# Approximate values from a learned model for materials that may not exist

We ran ML-r2SCAN+rVV10 on glassy ZrO2-Ta2O5-SiO2 (28.9 mol% SiO2 and 20.5 mol% Ta2O5, balance ZrO2) (remark: a learned potential made the glass) and found that its Young's modulus of elasticity is 96 GPa. We ran ML-r2SCAN+rVV10 on amorphous Zr56Nb17Ti13Al14 oxide (remark: a learned potential made the glass) and found that its Young's modulus of elasticity is 129 GPa. When a-B26Co55Ta19 is calculated with ML-r2SCAN meta-GGA (remark: a learned potential made the glass; the modulus is about 15% above a fully relaxed glass's), the Young's modulus of elasticity is 213 GPa. We ran ML-r2SCAN+rVV10 on glassy Hf0.67Si0.19Al0.14OxNy (N/(N+O) = 0.71) (remark: a learned potential made the glass) and found that its Young's modulus of elasticity is 174 GPa. When glassy Al0.6Sc0.21Si0.11Hf0.08OxNy (N/(N+O) = 0.32) is calculated with ML-r2SCAN+rVV10 (remark: a learned potential made the glass), the Young's modulus of elasticity is 161 GPa. When amorphous Al46Ti25Si24Ge5 oxide is calculated with ML-r2SCAN+rVV10 (remark: a learned potential made the glass), the Young's modulus of elasticity is 108 GPa. When amorphous B74Si26 oxide is calculated with ML-r2SCAN+rVV10 (remark: a learned potential made the glass), the Young's modulus of elasticity is 32 GPa. When amorphous Fe53Hf29Ta18 oxide is calculated with ML-r2SCAN+rVV10 (remark: a learned potential made the glass), the Young's modulus of elasticity is 110 GPa. We ran ML-r2SCAN+rVV10 on amorphous Mg68Al32 oxynitride with 18% N (remark: a learned potential made the glass) and found that its Young's modulus of elasticity is 135 GPa. When glassy Al2O3-Ta2O5-HfO2 (31.5 mol% Al2O3 and 29.8 mol% Ta2O5, balance HfO2) is calculated with ML-r2SCAN+rVV10 (remark: a learned potential made the glass), the Young's modulus of elasticity is 124 GPa. When glassy Nb0.9K0.1O2.3 is calculated with ML-r2SCAN+rVV10 (remark: a learned potential made the glass), the Young's modulus of elasticity is 58 GPa. We ran ML-r2SCAN+rVV10 on glassy Al29S12Se21Si38 (remark: a learned potential made the glass) and found that its Young's modulus of elasticity is 68 GPa. We ran ML-r2SCAN+rVV10 on glassy In2O3/GeO2/Al2O3-doped SnO2 (11.8 mol% In2O3, 7.1 mol% GeO2 and 5.9 mol% Al2O3) (remark: a learned potential made the glass) and found that its Young's modulus of elasticity is 125 GPa. We ran ML-r2SCAN+rVV10 on glassy Al0.95B0.05O1.5 (remark: a learned potential made the glass) and found that its Young's modulus of elasticity is 160 GPa. We ran ML-r2SCAN+rVV10 on glassy SiO2-Y2O3-K2O (18.4 mol% Y2O3 and 17.7 mol% K2O, balance SiO2) (remark: a learned potential made the glass) and found that its Young's modulus of elasticity is 59 GPa. We ran ML-r2SCAN+rVV10 on amorphous Al64Cu36 oxynitride with 22% N (remark: a learned potential made the glass) and found that its Young's modulus of elasticity is 137 GPa. When amorphous Hf75Zn15La10 oxide is calculated with ML-r2SCAN+rVV10 (remark: a learned potential made the glass), the Young's modulus of elasticity is 133 GPa. We ran ML-r2SCAN+rVV10 on glassy Al2O3-MgO-HfO2 (28.2 mol% Al2O3 and 26.9 mol% HfO2, balance MgO) (remark: a learned potential made the glass) and found that its Young's modulus of elasticity is 141 GPa. We ran ML-r2SCAN+rVV10 on a-As21La10Ni69 (remark: a learned potential made the glass) and found that its Young's modulus of elasticity is 90 GPa. When glassy Si0.61Al0.25Sr0.14OxNy (N/(N+O) = 0.4) is calculated with ML-r2SCAN+rVV10 (remark: a learned potential made the glass), the Young's modulus of elasticity is 127 GPa. We ran ML-r2SCAN meta-GGA on a-B6Co62Ni25Ti7 (remark: a learned potential made the glass; the modulus is about 15% above a fully relaxed glass's) and found that its Young's modulus of elasticity is 149 GPa. When amorphous Al72Ge25Zr3 oxide is calculated with ML-r2SCAN+rVV10 (remark: a learned potential made the glass), the Young's modulus of elasticity is 139 GPa. When amorphous Zr37Al31B17Y15 oxynitride with 49% N is calculated with ML-r2SCAN+rVV10 (remark: a learned potential made the glass), the Young's modulus of elasticity is 135 GPa. We ran ML-r2SCAN meta-GGA on a-Al22Co27Ni41Ta10 (remark: a learned potential made the glass; the modulus is about 15% above a fully relaxed glass's) and found that its Young's modulus of elasticity is 143 GPa. When glassy La2O3-Ta2O5-B2O3 (24 mol% Ta2O5 and 8 mol% B2O3, balance La2O3) is calculated with ML-r2SCAN+rVV10 (remark: a learned potential made the glass), the Young's modulus of elasticity is 82 GPa. When glassy Al29H24Si47 (mass density 2.415 g cm⁻³) is calculated with ML-r2SCAN+rVV10 (remark: a learned potential made the glass), the Young's modulus of elasticity is 110 GPa. We ran ML-r2SCAN+rVV10 on glassy Hf0.47Al0.28La0.25OxNy (N/(N+O) = 0.44) (remark: a learned potential made the glass) and found that its Young's modulus of elasticity is 126 GPa. When glassy Ge9Se82Te9 is calculated with ML-r2SCAN+rVV10 (remark: a learned potential made the glass), the Young's modulus of elasticity is 13 GPa. We ran ML-r2SCAN+rVV10 on glassy P0.86Al0.14O2.36 (remark: a learned potential made the glass) and found that its Young's modulus of elasticity is 55 GPa. When glassy Se88Zn12 is calculated with ML-r2SCAN+rVV10 (remark: a learned potential made the glass), the Young's modulus of elasticity is 15 GPa. When glassy B2O3-Al2O3-MgO-SiO2 (22 mol% MgO, 20.3 mol% Al2O3 and 8.5 mol% SiO2, balance B2O3) is calculated with ML-r2SCAN+rVV10 (remark: a learned potential made the glass), the Young's modulus of elasticity is 62 GPa. When glassy Ta0.91Sc0.09O2.41 is calculated with ML-r2SCAN+rVV10 (remark: a learned potential made the glass), the Young's modulus of elasticity is 93 GPa.